Estimates, from a fitted model

Keep in mind that the ML-estimated band gap of InSr$_2$KBr$_2$O$_3$ is 3.4 electronvolts. Keep in mind that the ML-estimated band gap of LaV$_{0.96}$Ta$_{0.04}$O$_3$ is 1.1 electronvolts.